Surrogate-model predictions for known or invented materials:

K2LiP (space group Cmcm, #63) by ML-r2SCAN+rVV10 => electron band mass 0.27 m₀
Sr3CaHf2H16 (space group P1, #1) by ML-r²SCAN => electron band mass 1.3 m₀